compound	space group	method	lateral contraction ratio ν
Sc$_{4}$SnC$_{2}$Se	P$\bar{6}$m2, No. 187	ML-r²SCAN	0.217
Sb3AsS3	I-43m	ML-r²SCAN+rVV10	0.234
ScNi3V2	P-3m1	ML-r²SCAN	0.344
Rb3MnF7	Cm	ML-r²SCAN+U	0.314
Pt4GeN2As	P-6m2	ML-r²SCAN	0.409
Y$_{6}$ZnBr$_{2}$	P$\bar{6}$2m, No. 189	ML-r²SCAN+rVV10	0.270
V$_{4}$Co$_{2}$As$_{2}$N$_{3}$	Pmc2$_{1}$, No. 26	ML-r²SCAN	0.267
SrHf$_{2}$	Cmcm, No. 63	ML-r²SCAN	0.253